Estimated by a model fitted to DFT

Fm-3m Co2MnGa(110) on R-3m KPrTe2(10-14) by estimated r2SCAN+rVV10 (remark: this method failed a lab check: work of separation) -> work of interfacial separation 1.2 J m⁻²
RhSi(100) (P2₁3) covered by TaMoN(001) (P4/nmm) by estimated r2SCAN+rVV10 -> work of interfacial separation 1.82 J m⁻²
HfSe₃(001) (P2₁/m) covered by Pd(100) (Fm3̄m) by estimated r2SCAN+rVV10 (remark: this method failed a lab check: work of separation) -> work of interfacial separation 1.67 J m⁻²
Fm-3m TiC(100) on Pnma NdRhO3(011) by estimated r2SCAN+rVV10 (remark: this method failed a lab check: work of separation) -> work of interfacial separation 2.47 J m⁻²
TaIr₃(111) (Pm3̄m) covered by ThTe(110) (Pm3̄m) by estimated r2SCAN+rVV10 -> work of interfacial separation 3.03 J m⁻²
NbIr₃(111) (Pm3̄m) covered by Rh(111) (Fm3̄m) by estimated r2SCAN+rVV10 -> work of interfacial separation 5.75 J m⁻²
WC(101̄0) (P6̄m2) covered by WSi₂(101) (I4/mmm) by estimated r2SCAN+rVV10 -> work of interfacial separation 3.77 J m⁻²
BaF₂(110) (Fm3̄m) covered by ThN(100) (Fm3̄m) by estimated r2SCAN+rVV10 (remark: this method failed a lab check: work of separation) -> work of interfacial separation 0.72 J m⁻²
BaAl₂O₄(0001) (P6₃22) covered by InS(010) (Pnnm) by estimated r2SCAN+rVV10 -> work of interfacial separation 1.11 J m⁻²
Pt₂Te₃(0001) (R3̄m) covered by W(110) (Im3̄m) by estimated r2SCAN+rVV10 -> work of interfacial separation 1.99 J m⁻²
CsF(100) (Fm3̄m) covered by Pb₂ZrTiO₆(110) (I4mm) [perovskite (100)] by estimated r2SCAN+rVV10 -> work of interfacial separation 1.66 J m⁻²
PbCl₂(100) (Pnma) covered by BP(100) (F4̄3m) by estimated r2SCAN+rVV10 -> work of interfacial separation 1.02 J m⁻²
ZnSnF₆(011̄2) (R3̄) covered by ZrMo₂(110) (Fd3̄m) by estimated r2SCAN+rVV10 (remark: this method failed a lab check: work of separation) -> work of interfacial separation 3 J m⁻²
SiC(110) (F4̄3m) covered by LaOF(100) (P4/nmm) by estimated r2SCAN+rVV10 -> work of interfacial separation 1.29 J m⁻²
Na₂Se(111) (Fm3̄m) covered by BaCu₂S₂(101) (Pnma) by estimated r2SCAN+rVV10 -> work of interfacial separation 0.35 J m⁻²
TmAu(110) (Pm3̄m) covered by Ra(110) (Im3̄m) by estimated r2SCAN+rVV10 -> work of interfacial separation 1.31 J m⁻²
GeO₂(101̄0) (P3₁21) covered by Ba₂PbO₄(110) (I4/mmm) by estimated r2SCAN+rVV10 -> work of interfacial separation 2.2 J m⁻²
B₆As(101̄1) (R3̄m) covered by Ta₂Ni(211) (I4/mcm) by estimated r2SCAN+rVV10 (remark: this method failed a lab check: work of separation) -> work of interfacial separation 4.17 J m⁻²
SrV₂O₆(001) (Pnma) covered by SrPd₂(111) (Fd3̄m) by estimated r2SCAN+rVV10 (remark: this method failed a lab check: work of separation) -> work of interfacial separation 1.27 J m⁻²
Nb₂O₅(001) (C2/c) covered by CaTiO₃(100) (Pnma) by estimated r2SCAN+rVV10 -> work of interfacial separation 0.76 J m⁻²
YGe₃(001) (Cmcm) covered by Lu(0001) (P6₃/mmc) by estimated r2SCAN+rVV10 -> work of interfacial separation 2.66 J m⁻²
CsCl(100) (Pm3̄m) covered by MgO(100) (Fm3̄m) by estimated r2SCAN+rVV10 -> work of interfacial separation 0.31 J m⁻²
TaSi₂(0001) (P6₄22) covered by YP(100) (Fm3̄m) by estimated r2SCAN+rVV10 -> work of interfacial separation 2.26 J m⁻²
P6/mmm TaB2(10-11) on P-6m2 LiPd(10-11) by estimated r2SCAN+rVV10 -> work of interfacial separation 2.5 J m⁻²
Ca₃VN₃(010) (Cmcm) covered by Si₂N₂O(010) (Cmc2₁) by estimated r2SCAN+rVV10 -> work of interfacial separation 2.61 J m⁻²
Co₂FeAl(111) (Fm3̄m) covered by Ir₂Si(001) (Pnma) by estimated r2SCAN+rVV10 -> work of interfacial separation 4.18 J m⁻²
Fm-3m Co2FeAl(111) on I4/mmm Sr2ZnN2(110) by estimated r2SCAN+rVV10 (remark: this method failed a lab check: work of separation) -> work of interfacial separation 2.34 J m⁻²
NiSi₂(111) (Fm3̄m) covered by LiGa(111) (Fd3̄m) by estimated r2SCAN+rVV10 -> work of interfacial separation 1.47 J m⁻²
KTbS₂(101̄1) (R3̄m) covered by HfN(100) (Fm3̄m) by estimated r2SCAN+rVV10 (remark: this method failed a lab check: work of separation) -> work of interfacial separation 0.93 J m⁻²
InPO₄(011) (Cmcm) covered by Nb(110) (Im3̄m) by estimated r2SCAN+rVV10 (remark: this method failed a lab check: work of separation) -> work of interfacial separation 2.61 J m⁻²
Pd(111) on WSi2(001) (molybdenum disilicide structure) by estimated r2SCAN+rVV10 (remark: this method has passed no lab check, and failed one on pairs that react) -> work of separation (WoS) 4.82 J m⁻²
PdHg(101) (P4/mmm) covered by WSi₂(110) (I4/mmm) by estimated r2SCAN+rVV10 -> work of interfacial separation 2.43 J m⁻²